Machine-learning estimates, not calculations

With surrogate r2SCAN+rVV10, we obtain for Zn(0001) on W2C(111) (ζ-Fe2N structure) (remark: this method has passed no lab check, and failed one on pairs that react) a work of separation of 2.56 J/m².
With surrogate r2SCAN+rVV10, we obtain for Tl(0001) on Pt-ended PtCoO2(0001) (delafossite structure) (remark: this method has passed no lab check, and failed one on pairs that react) a work of separation of 3.24 J/m².
Calculations on a Ti(0001)/ScPO4(100) stack with surrogate r2SCAN+rVV10 (remark: this method failed a lab check: a work of adhesion's change between two substrates) yield a work of separation of 1.49 J/m².
With surrogate r2SCAN+rVV10, we obtain for an Al3Sc(111)/BaO-terminated BaTiO3(001) stack (remark: this method failed a lab check: a work of adhesion's change between two substrates) a work of separation of 0.74 J/m².